Formula	Symmetry	System	Theory	Remark	Acceptor ionization energy (0/1-) [eV]
AgH₃I₄	Cmm2	V_I	ML-r²SCAN+rVV10 with HSE06 band edges	further charges may be stable	1.83
ZrZnN₂	C2	Zn_N	ML-r²SCAN with HSE06 band edges	further charges may be stable	2.38
InCdSbTe	R3m	Mg_In	ML-hybrid DFT (HSE06)	further charges may be stable	0.01
Ho₃LiGe₂O₈F₂	C2/c	N_Ge	ML-r²SCAN with HSE06 band edges	further charges may be stable; 4f levels left out	3.41
Zn3Cu6Te4P3S8	C2	Cu on Zn's site	ML-r²SCAN+rVV10 with HSE06 band edges	further charges may be stable	0.11
ZnGaSbTe	R3m	Zr on Ga's site	ML-r²SCAN+rVV10 with HSE06 band edges	further charges may be stable	1.18
ordered Ge₀.₃₁₂₅Si₀.₆₈₇₅	P1	Cr_Ge	ML-DD-RSH-CAM	further charges may be stable	0.64
ordered ZnSe₀.₂₅S₀.₇₅	R3m	Li_Zn	ML-r²SCAN with HSE06 band edges	further charges may be stable	0.14
CdK₃H₅	I4/mcm	V_K	ML-r²SCAN with HSE06 band edges	further charges may be stable	1.20
Cs₂SiH₅F	I4mm	Fᵢ	ML-r²SCAN with HSE06 band edges	further charges may be stable	1.59
pyrope (Al₂Mg₃Si₃O₁₂)	-	Zn_Mg	ML-r²SCAN with HSE06 band edges	further charges may be stable	6.47
BeNaPO₄	Pna2₁	N_O	ML-DD-RSH-CAM	further charges may be stable	5.45
Sr2MgUO6	P21/c	C on O's site	ML-hybrid DFT (HSE06)	further charges may be stable	2.88
Al₄CaS₇	Pmn2₁	Pt_Ca	ML-r²SCAN with HSE06 band edges	further charges may be stable	2.30
MgSeO₃	Pnma	Li_Mg	ML-r²SCAN with HSE06 band edges	further charges may be stable	0.99
Sr2OS	R-3m	C on S's site	ML-hybrid DFT (HSE06)	further charges may be stable	2.77